Estimates, from a fitted model

For each compound: ML-estimated formation enthalpy [eV/atom]; ML-estimated heat conductivity [W/m·K]; ML-estimated bulk modulus B [GPa]; ML-estimated highest phonon frequency [cm⁻¹]
Tm9Sb5O5 -2.3 2.56 84 415
NbAl0.53Ni1.47 -0.39 11.8 198 392
PtAl3Dy2 -0.9 14.5 102 342
La2CoS8 -1.4 1.32 52 464
FeTi2 -0.16 19.7 144 306
Co3Li4F10 -2.7 2.97 72 573
InCs3O3 (No. 165) -1.6 0.76 32.5 530
Rb2Lu2Nb2MoO12 -2.9 1.09 74 984